These calculated values have been blurred a little, so none is exact

With approximate HSE06, we obtain for B substituting for Si immediately neighbouring an empty C lattice site in 3C-SiC a pair binding energy for a Fermi level at mid-gap of 2.65 eV.